Estimated by a model fitted to DFT

cubic TiRu(100)/cubic Li(110) junction
functional: ML-r2SCAN+rVV10
ideal work of separation (W$_{sep}$): 2.57 J m-2

rhombohedral Sb(0001)/orthorhombic HfGe$_{2}$(010) junction
functional: ML-r2SCAN+rVV10
ideal work of separation (W$_{sep}$): 1.13 J m-2

hexagonal BaNiO3(10-10)/trigonal SrSb2O6(11-20)
functional: ML-r2SCAN+rVV10
ideal work of separation (W$_{sep}$): 0.7 J m-2

P63mc CdBr2(0001) [4H polytype] on F-43m ZnSe(111)B
functional: ML-r2SCAN+rVV10
ideal work of separation (W$_{sep}$): 0.3 J m-2

I4/m Ti5Te4(100) on I4/mmm Bi2O2Se(112)
functional: ML-r2SCAN+rVV10
remark: this method failed a lab check: work of separation
ideal work of separation (W$_{sep}$): 0.37 J m-2

tetragonal IrO$_{2}$(100)/cubic C(111) junction
functional: ML-r2SCAN+rVV10
remark: this method failed a lab check: work of separation
ideal work of separation (W$_{sep}$): 5.05 J m-2

Pm-3m TiIr3(111) on Pnnm RuAs2(001)
functional: ML-r2SCAN+rVV10
remark: this method failed a lab check: work of separation
ideal work of separation (W$_{sep}$): 3.51 J m-2

monoclinic Ni$_{3}$Sn$_{4}$(100)/trigonal Sc$_{2}$C(01$\bar{1}$1) junction
functional: ML-r2SCAN+rVV10
ideal work of separation (W$_{sep}$): 2.98 J m-2

Cmc21 Si2N2O(100) on I-42d CaGeN2(110)
functional: ML-r2SCAN+rVV10
ideal work of separation (W$_{sep}$): 2.03 J m-2

cubic ThN(111)/hexagonal MoSe$_{2}$(0001) junction
functional: ML-r2SCAN+rVV10
remark: this method failed a lab check: work of separation
ideal work of separation (W$_{sep}$): 1.45 J m-2

I4/mmm VNi3(001) on R-3m Bi2Se3(0001)
functional: ML-r2SCAN+rVV10
remark: this method failed a lab check: work of separation
ideal work of separation (W$_{sep}$): 2.24 J m-2

P4/mmm TiAl(001) on I-42d AgGaSe2(110)
functional: ML-r2SCAN+rVV10
remark: this method failed a lab check: work of separation
ideal work of separation (W$_{sep}$): 3.04 J m-2

hexagonal MgB$_{2}$(0001)/cubic Ca(100) junction
functional: ML-r2SCAN+rVV10
ideal work of separation (W$_{sep}$): 3.1 J m-2

cubic Ba$_{3}$SnO(111)/cubic Mg$_{2}$Si(111) junction
functional: ML-r2SCAN+rVV10
remark: this method failed a lab check: work of separation
ideal work of separation (W$_{sep}$): 1.35 J m-2

tetragonal FePt(100)/cubic SrPd$_{2}$(111) junction
functional: ML-r2SCAN+rVV10
ideal work of separation (W$_{sep}$): 2.28 J m-2

cubic ZrB$_{12}$(100)/cubic TbMg(110) junction
functional: ML-r2SCAN+rVV10
ideal work of separation (W$_{sep}$): 3.19 J m-2